Neural-network predictions

ML-r2SCAN with HSE06 band edges run on Gd2O3 (gadolinia) (space group Pnma, orthorhombic), point defect Gd_i, optimal growth conditions for forming the defect (remark: further charges may be stable) finished: defect formation energy at mid-gap = 0.96 eV
ML-r2SCAN with HSE06 band edges run on Zn2SnO4 (zinc orthostannate) (space group P4122, tetragonal), point defect Al_Zn, optimal growth conditions for forming the defect (remark: further charges may be stable) finished: defect formation energy at mid-gap = -1.10 eV